Estimated by a model fitted to DFT

Crystal; Space group; System; Theory; Result
HfO2; Pca21; Na on Hf's site next to W on Hf's site; ML-estimated HSE06; binding energy (positive if they attract) (Na_Hf(-3) + W_Hf(-3) → Na_Hf–W_Hf(-6)) -1.15 eV
low quartz (O2Si); -; P–Na defect pair (P_{Si}–Na_{i}); surrogate HSE06; binding energy (positive if they attract) (between neutral defects) 3.72 eV
4H-CSi; -; Pd at the C position complexed with vanadium at the Si position; ML-estimated HSE06; binding energy (positive if they attract) (Fermi level at mid-gap) 1.52 eV
ordered Hf0.5Zr0.5O2; Pc; Ge–Sc defect pair (Ge_{Hf}–Sc_{Hf}), ordered alloy structure; estimated HSE06; binding energy (positive if they attract) (Ge_Hf(0) + Sc_Hf(0) → Ge_Hf–Sc_Hf(0)) 0.32 eV